crystal, symmetry, functional, remark, result
Er5Si3 on GaN (10-10), -, ML-r²SCAN with HSE06 band edges, this method failed a lab check; 4f levels left out, electron barrier 0.76 eV
trigonal ZnCd2Na3F9, #164, ML-DFT (r2SCAN), -, hole mass 1.69 m_e